Machine-learning estimates, not calculations

## TbTe (100) on FeAs2 (101)
estimated r2SCAN+rVV10 results
remark: this method failed a lab check: work of separation
ideal work of separation (W_sep): 1.6 J/m2

## Cmcm Sr3Sn2O7(100) on I4mm BaSrTi2O6(110) [perovskite (100)]
estimated r2SCAN+rVV10 results
ideal work of separation (W_sep): 3 J/m2